# ML estimates for known or invented materials (not simulated directly)

rhombohedral Bi2Se3(0001) covered by hexagonal CdS(11-20); ML-r2SCAN+rVV10 with HSE06 band edges; valence band step from Bi2Se3 to CdS -0.49 eV
AlAsP (P content 87.5%)/In0.125Al0.5625Ga0.3125As0.75P0.25 heterostructure, (001) orientation, at the in-plane lattice constant of GaAs; ML-HSE06 + spin-orbit coupling (remark: this method failed a lab check); valence band step from In0.125Al0.5625Ga0.3125As0.75P0.25 to AlAs0.125P0.875 -0.46 eV
amorphous Cr73P27 oxide; ML-r2SCAN with HSE06's shift (remark: a learned potential made the glass; this method failed a lab check); estimated Tauc-plot optical bandgap 3.77 eV
PbGe(SiO4)2 [C2/c], (30-1) slab; ML-r2SCAN meta-GGA; surface energy per unit area 1.05 J/m²